ML estimates for possibly hypothetical materials.

ML-DFT (r2SCAN) run on HoN₂ in I4₁/amd, #141 finished: R at λ = 550 nm = 58 %